Machine-learning estimates, not calculations

compound	system	functional	remark	result
monoclinic HfO2	Si at an O site beside substitutional B on the Hf sublattice	ML-HSE06	shallow levels aren't counted	thermodynamic charge transition level (-2/-3) from the valence band 3.92 eV
β-Ga2O3	P on O's site next to interstitial F	ML-predicted HSE06	shallow levels aren't counted	transition level above valence band (+5/+4) 0.77 eV
α-Al2O3	first-neighbour pair formed by In at a site normally held by Al and substitutional W on the Al site	ML-HSE06	-	binding energy (positive if they attract) (In_Al(0) + W_Al(+2) → In_Al–W_Al(+2)) 0.02 eV